Surrogate-model predictions for possibly hypothetical materials:

## rhombohedral Ag3BaCuO8Pb3 (#166)
ML-r2SCAN+U results
modulus of rigidity (G): 18.5 GPa

## AlGaN (62.5% Al)/InGaN (12.5% In) interface, (0001) orientation, at the in-plane lattice constant of ZnO
ML-HSE06 + SOC results
remark: this method failed a lab check
conduction band offset of In0.125Ga0.875N with respect to Al0.625Ga0.375N: -1.02 eV